Rough figures, taken from calculations and perturbed at random

Calculations on the P–P complex (P_Si–P_Si) in zinc blende SiGe (an ordered alloy) with approximate HSE06 (remark: P_Si–P_Si(+2) can rearrange into a lower defect; P_Si–P_Si can rearrange into a lower defect; P_Si(+1) can rearrange into a lower defect) yield a pairing energy for P_Si^• + P_Si^• -> (P_Si–P_Si)^•• (energy released on pairing) of -0.57 eV.
Calculations on the Y–Si complex (Y_Hf–Si_Hf) in o-HfO2 (space group No. 29) with approximate HSE06 yield an ε(0/−1) − E_v of 1.11 eV.
Calculations on the Al–Al complex (Al_Si–Al_Si) in sinoite (Si2N2O) with approximate HSE06 yield an ε(+1/0) − E_v of -0.09 eV.
With approximate HSE06, we obtain for a Mg-for-Al substitution (Mg_Al) in rhombohedral AlLaO3 an ε(0/−1) − E_v of 0.02 eV.
Calculations on the Y–Ge complex (Y_Al–Ge_Al) in alpha-Al2O3 (space group No. 167) with approximate HSE06 (remark: Ge_Al–Y_Al(-3) may not be converged; some electrons of Ge_Al–Y_Al(-3) may be the host's own) yield an ε(−1/−3) − E_v of 7.64 eV.
With approximate r²SCAN, we obtain for diffusion of Zn-site Ti via Zn vacancies in ZnTe (space group No. 216) (zinc-blende, neutral) a 3D migration energy barrier E_m of 0.81 eV.
Calculations on the Co–Ge complex (Co_i–Ge_Si) in diamond cubic Si (space group No. 227) with approximate HSE06 yield a pairing energy for Fermi energy at the conduction band edge (energy released on pairing) of 0.03 eV.
Calculations on the Sc–Be complex (Sc_Si–Be_Si) in 4H-SiC with approximate HSE06 (remark: Be_Si–Sc_Si(+1) can rearrange into a lower defect; Be_Si–Sc_Si can rearrange into a lower defect) yield an ε(+1/0) − E_v of 0.34 eV.
With approximate r²SCAN, we obtain for Al diffusing interstitially in ZrO2 (space group No. 14) (monoclinic, +3 charge state) a migration energy in the (1 0 0) plane of 1.87 eV.
With approximate HSE06, we obtain for the vacancy–N complex (V_O–N_O) in cubic Sc2O3 a pairing energy for neutral defects (energy released on pairing) of 2.37 eV.
Calculations on the Re–C complex (Re_Mo–C_S) in 2H-MoS2 with approximate HSE06 (remark: the donor level of Re_Mo is probably too deep) yield a pairing energy for C_S′ + Re_Mo^× -> (C_S–Re_Mo)′ (energy released on pairing) of 1 eV.
Calculations on W on Hf's site next to a vacancy of O in HfZrO4 (space group Pc) (an ordered alloy) with approximate HSE06 (remark: some electrons of W_Hf–v_O(-4) may be the host's own; some electrons of W_Hf(-6) may be the host's own; W_Hf(-6) may not be converged; the host may rearrange around W_Hf(-6)) yield a pairing energy for Fermi energy at the conduction band edge (energy released on pairing) of 0.55 eV.
With approximate HSE06, we obtain for the P–As complex (P_Si–As_Si) in alpha-quartz SiO2 (remark: the host may rearrange around As_Si–P_Si(0)) a pairing energy for neutral defects (energy released on pairing) of 4.59 eV.
Calculations on O diffusing interstitially in ZnS (space group No. 216) (zinc-blende, -2 charge state) with approximate r²SCAN yield a 3D migration energy barrier E_m of 1.81 eV.
Calculations on the Ge–Ca complex (Ge_Al–Ca_Al) in wurtzite AlN with approximate HSE06 yield an ε(0/−2) − E_v of 5.29 eV.
Calculations on C on N's site next to Hf on Si's site in beta-Si3N4 (space group P63/m) with approximate HSE06 (remark: some electrons of C_N–Hf_Si(-2) may be the host's own) yield a pairing energy for C_N′ + Hf_Si′ -> (C_N–Hf_Si)′′ (energy released on pairing) of -1.31 eV.
With approximate HSE06, we obtain for the H–Mg complex (H_i–Mg_Zn) in zincite (ZnO) a pairing energy for neutral defects (energy released on pairing) of -0.05 eV.
With approximate HSE06, we obtain for the F–Al complex (F_O–Al_Ga) in ZnGaInO4 (space group No. 10) (an ordered alloy) a pairing energy for Fermi energy at the valence band edge (energy released on pairing) of 0.24 eV.
With approximate HSE06, we obtain for Ge diffusing interstitially in ZnSe (space group No. 216) (zinc-blende, +2 charge state) a 3D migration energy barrier E_m of 0.52 eV.
Calculations on the N–La complex (N_O–La_Zr) in zircon-type ZrSiO4 with approximate HSE06 (remark: La_Zr–N_O(+5) may not be converged; La_Zr–N_O(+4) may not be converged; the host may rearrange around La_Zr–N_O(+4); the host may rearrange around La_Zr–N_O(+5)) yield an ε(+5/+4) − E_v of 0.2 eV.
With approximate HSE06, we obtain for the Li–Be complex (Li_i–Be_Ga) in cubic GaAs a pairing energy for neutral defects (energy released on pairing) of 1.4 eV.
With approximate r²SCAN, we obtain for Ge diffusing interstitially in C (space group No. 227) (diamond-cubic, +2 charge state) a 3D migration energy barrier E_m of 5.37 eV.
Calculations on N migration by the vacancy mechanism in InP (space group F-43m) (zinc-blende, on P's site, paired with a vacancy of P, charge -1) with approximate HSE06 yield a 3D migration energy barrier E_m of 2.2 eV.
With approximate r²SCAN, we obtain for Ag migration by the interstitial mechanism in BeO (space group P63mc) (wurtzite, charge 0, unpaired electrons: 1) a migration energy in the (0 0 1) plane of 1.08 eV.